ML estimates (not first-principles results):

SrS2O7 [P21/c] (at 300 K) was studied in ML-DFT (r2SCAN), where its κ_lat without phonon-isotope scattering equals 0.75 W/m·K. Within ML-HSE06 with spin–orbit coupling, the AlAs₁₋ₓPₓ (x = 0.125)/Zn₀.₃₇₅Cd₀.₂₅Mg₀.₃₇₅S interface on GaAs(001) (remark: this method failed a lab check) is found to have an Ev(first layer) - Ev(second layer) of 1.40 eV. the Nb₂AlC/BeTe(001) interface was studied in ML-r2SCAN with HSE06 band edges (remark: this method failed a lab check), where its φBn equals 1.81 eV. Within ML-r2SCAN+rVV10 with HSE06 band edges, a S vacancy in rhombohedral MgZnTeS [R3m] (growth conditions most conducive to defect formation) (remark: further charges may be stable) is found to have a ΔHf (EF = E_VBM + Eg/2) of 2.04 eV.